Machine-learning estimates, not calculations

Task: estimate the ML-predicted r2SCAN+rVV10 result for a film of Al3Sc(111) on TiN(001) (remark: this method has passed no lab check, and failed one on pairs that react).
Answer: work of separation W_sep 1.65 J m⁻²